Estimated by a model fitted to DFT

With estimated r²SCAN+rVV10, we obtain for cubic SrSe(100) grown on monoclinic Ba₂Bi₂O₅(100) a work of separation (WoS) of 0.52 J/m².